Predictions of a model fitted to DFT for materials that may not exist:

Within ML-r2SCAN+rVV10 with HSE06 band edges, a Mg(0001)/BiO2(11-1) Schottky contact (remark: this method failed a lab check) is found to have an n-type barrier height of -0.1 eV. an YGa2(11-20)/Si3Ge(112) [diamond structure (110)] Schottky contact was studied in ML-r2SCAN+rVV10 with HSE06 band edges (remark: this method failed a lab check), where its n-type barrier height equals 0.4 eV. a hexagonal C(0001)/Si2CN4(100) Schottky contact was studied in ML-r2SCAN+rVV10 with HSE06 band edges (remark: this method failed a lab check), where its n-type barrier height equals 2.6 eV. an YB6(110)/ferroelectric orthorhombic ZrO2(100) Schottky contact was studied in ML-r2SCAN+rVV10 with HSE06 band edges (remark: this method failed a lab check), where its n-type barrier height equals 1.2 eV. an Ir(111)/AgScSe2(0001) Schottky contact was studied in ML-r2SCAN+rVV10 with HSE06 band edges (remark: this method failed a lab check), where its n-type barrier height equals 1.1 eV. Im-3m Mo(110) on Cmcm Ca3VN3(010), fit 2 was studied in ML-r2SCAN+rVV10 with HSE06 band edges (remark: this method failed a lab check), where its n-type barrier height equals 0.8 eV. I4/mcm CuAl2(110) on P-4m2 InGaP2(112) [zincblende (110)] was studied in ML-r2SCAN+rVV10 with HSE06 band edges (remark: this method failed a lab check), where its n-type barrier height equals 0.9 eV. a Pd(111)/MgPSe3(0001) Schottky contact was studied in ML-r2SCAN+rVV10 with HSE06 band edges (remark: this method failed a lab check), where its n-type barrier height equals 1.5 eV. an YRh2(100)/SnO(001) Schottky contact, lattice match 2 was studied in ML-r2SCAN+rVV10 with HSE06 band edges (remark: this method failed a lab check), where its n-type barrier height equals 0.0 eV. Within ML-r2SCAN+rVV10 with HSE06 band edges, I41/amd WB(001) on Fm-3m ScN(100) (remark: this method failed a lab check) is found to have an n-type barrier height of 0.0 eV. Pm-3m HfIr3(100) on Pa-3 FeS2(100) was studied in ML-r2SCAN+rVV10 with HSE06 band edges (remark: this method failed a lab check), where its n-type barrier height equals 0.4 eV. P63/mmc AuSn(0001) on R-3m SrCN2(01-12) was studied in ML-r2SCAN+rVV10 with HSE06 band edges (remark: this method failed a lab check), where its n-type barrier height equals 2.3 eV. Within ML-r2SCAN+rVV10 with HSE06 band edges, a ScPt(110)/InNbO4(110) Schottky contact (remark: this method failed a lab check) is found to have an n-type barrier height of 0.8 eV. a NbP(001)/LuOF(001) [P4/nmm] Schottky contact was studied in ML-r2SCAN+rVV10 with HSE06 band edges (remark: this method failed a lab check), where its n-type barrier height equals 2.5 eV. Within ML-r2SCAN+rVV10 with HSE06 band edges, a NbAs(001)/trigonal Si3N4(10-10) Schottky contact (remark: this method failed a lab check) is found to have an n-type barrier height of 3.9 eV. Within ML-r2SCAN+rVV10 with HSE06 band edges, a Nb5Si3(101)/MgAl2O4(111) Schottky contact, lattice match 3 (remark: this method failed a lab check) is found to have an n-type barrier height of 2.4 eV. a TiSi(001)/AgCuS(010) Schottky contact was studied in ML-r2SCAN+rVV10 with HSE06 band edges (remark: this method failed a lab check), where its n-type barrier height equals 0.4 eV. Within ML-r2SCAN+rVV10 with HSE06 band edges, a Ti2GaN(0001)/cubic CdS(110) Schottky contact (remark: this method failed a lab check) is found to have an n-type barrier height of -0.1 eV. Within ML-r2SCAN+rVV10 with HSE06 band edges, P4/nmm ZrS(001) on Cmcm Ta3N5(001) (remark: this method failed a lab check) is found to have an n-type barrier height of 0.2 eV. a CoPt(100)/TlBiTe2(10-14) Schottky contact was studied in ML-r2SCAN+rVV10 with HSE06 band edges (remark: this method failed a lab check), where its n-type barrier height equals -0.3 eV. a Pd7Se2(001)/c-BN(110) Schottky contact was studied in ML-r2SCAN+rVV10 with HSE06 band edges (remark: this method failed a lab check), where its n-type barrier height equals 3.0 eV. a ScAs(100)/ZnIn2Se4(100) Schottky contact was studied in ML-r2SCAN+rVV10 with HSE06 band edges (remark: this method failed a lab check), where its n-type barrier height equals 0.2 eV. Within ML-r2SCAN+rVV10 with HSE06 band edges, Pbcn Mo2C(010) on Pnma LaYO3(110) (remark: this method failed a lab check) is found to have an n-type barrier height of 2.5 eV. Within ML-r2SCAN+rVV10 with HSE06 band edges, P-3m1 PtSe2(0001) on Ia-3d Y3Al5O12(100) (remark: this method failed a lab check) is found to have an n-type barrier height of 3.4 eV. Pm-3m NiAl(111) on Fd-3m Ge(100) was studied in ML-r2SCAN+rVV10 with HSE06 band edges (remark: this method failed a lab check), where its n-type barrier height equals 0.6 eV. Im-3m Nb(110) on P63/mmc MoSe2(0001) was studied in ML-r2SCAN+rVV10 with HSE06 band edges (remark: this method failed a lab check), where its n-type barrier height equals 0.6 eV. a PtSe2(0001)/CdTe(100) Schottky contact was studied in ML-r2SCAN+rVV10 with HSE06 band edges (remark: this method failed a lab check), where its n-type barrier height equals 1.0 eV. Within ML-r2SCAN+rVV10 with HSE06 band edges, an AuZn(100)/CaHF(001) [P4/nmm] Schottky contact (remark: this method failed a lab check) is found to have an n-type barrier height of 2.0 eV. Within ML-r2SCAN+rVV10 with HSE06 band edges, a Nb(100)/Te(10-10) Schottky contact (remark: this method failed a lab check) is found to have an n-type barrier height of 0.4 eV. a Ru(0001)/hexagonal BN(0001) Schottky contact was studied in ML-r2SCAN+rVV10 with HSE06 band edges (remark: this method failed a lab check), where its n-type barrier height equals 2.5 eV. Within ML-r2SCAN+rVV10 with HSE06 band edges, an Ag3Sn(100)/Sr3SiO5(101) Schottky contact (remark: this method failed a lab check) is found to have an n-type barrier height of 2.8 eV. a NbSe2(0001)/PbCl2(001) Schottky contact was studied in ML-r2SCAN+rVV10 with HSE06 band edges (remark: this method failed a lab check), where its n-type barrier height equals 2.9 eV.